Estimated by a model fitted to DFT

Q: What does ML-r2SCAN+rVV10 give for P63/mcm Zr5Ge3(10-10) on P31c Si3N4(10-10) (remark: this method failed a lab check: work of separation)?
A: The work of separation is 3.81 J/m².

Task: estimate the ML-r2SCAN+rVV10 result for orthorhombic HfSi2(010) with a bcc Ta(100) overlayer.
Answer: work of separation 4.46 J/m²

Task: estimate the ML-r2SCAN+rVV10 result for hexagonal Ta2AlC(0001) with a cubic LaMg(100) overlayer.
Answer: work of separation 2.87 J/m²

Task: estimate the ML-r2SCAN+rVV10 result for cubic PbSe(110) with a fluorite-type HgF2(110) overlayer.
Answer: work of separation 0.96 J/m²

Q: What does ML-r2SCAN+rVV10 give for Cmcm NbB(111) on P21/c MoO2(100)?
A: The work of separation is 2.64 J/m².

Q: What does ML-r2SCAN+rVV10 give for body-centered tetragonal In(001) with a hexagonal Ti(10-10) overlayer?
A: The work of separation is 3 J/m².

Task: estimate the ML-r2SCAN+rVV10 result for P6/mmm LaGa2(0001) on P6/mmm SrPd5(10-10).
Answer: work of separation 3.81 J/m²

Task: estimate the ML-r2SCAN+rVV10 result for F-43m CdSe(110) on P-3m1 Er2O2Se(01-11).
Answer: work of separation 0.43 J/m²

Task: estimate the ML-r2SCAN+rVV10 result for cubic Pd3Sn(100) with an orthorhombic CaAg(010) overlayer.
Answer: work of separation 2.7 J/m²

Q: What does ML-r2SCAN+rVV10 give for trigonal Ti3O(0001) with an antiperovskite Ti3InN(111) overlayer?
A: The work of separation is 4.88 J/m².

Q: What does ML-r2SCAN+rVV10 give for V(110) on BaWO4(001) (scheelite structure) (remark: this method failed a lab check: a work of adhesion's change between two substrates)?
A: The work of separation is 1.71 J/m².

Q: What does ML-r2SCAN+rVV10 give for AlB2-type YSi2(11-20) with a hexagonal ZrNi3(10-10) overlayer?
A: The work of separation is 3.38 J/m².

Q: What does ML-r2SCAN+rVV10 give for orthorhombic MoO3(100) with an orthorhombic CuSbS2(001) overlayer?
A: The work of separation is 0.4 J/m².

Task: estimate the ML-r2SCAN+rVV10 result for Fm-3m Mg2Ge(111) on P-3m1 TiS2(0001).
Answer: work of separation 1.02 J/m²

Task: estimate the ML-r2SCAN+rVV10 result for hexagonal Al5C3N(0001) with a foordite SnNb2O6(100) overlayer.
Answer: work of separation 0.39 J/m²

Q: What does ML-r2SCAN+rVV10 give for orthorhombic IrGe(001) with a β-WP2(111) overlayer?
A: The work of separation is 2.97 J/m².